These calculated values have been blurred a little, so none is exact

Q: What does approximate HSE06 give for one F atom in place of a host O atom in the first coordination shell of Sc substituting for Hf in Hf0.5Zr0.5O2 in hafnia's polar orthorhombic form, with Hf and Zr in alternate (001) planes?
A: The neutral binding energy is 5.2 eV.

Task: estimate the approximate HSE06 result for a complex of B on the C site and B in place of one C atom in 4H-SiC (space group P63mc) (remark: B_C–B_C(+4) may not be converged; at or just beyond a band edge in HSE06).
Answer: +4/+1 ionization level above the VBM -0.53 eV

Q: What does approximate HSE06 give for Al on Si's site next to Mg on Si's site in β-Si3N4?
A: The binding energy (positive if they attract) (between neutral defects) is 0.58 eV.

Q: What does approximate HSE06 give for the nearest-neighbour pair of Ca on the Ga sublattice and Cd at a site normally held by Ga in wurtzite GaN?
A: The energy released by the reaction Ca_Ga(0) + Cd_Ga(-1) → Ca_Ga–Cd_Ga(-1) is 0.63 eV.